Estimates, from a fitted model

# ML-estimated highest phonon frequency [cm-1]
Ba0.7Sr0.3WO4: 930
EuC8: 1500
H4SiN2S: 3000
SrV2O5: 960
AgGa0.99Co0.01O2: 680
CuZrO3: 740
CsSmI4: 140
Ba3LaAlGa4O12: 830
NaFe(SeO4)F: 900
CdTe0.05Se0.95: 190
CoIn2Se4: 250
La8Mg3Ir3CO23: 880
ordered Co2Ge0.5Si3.5MgNb2: 490
YbSbO3.75N0.25: 870
Tl4Ge5O12 (space group C2/c, no. 15): 880
Ca6Fe7O16: 700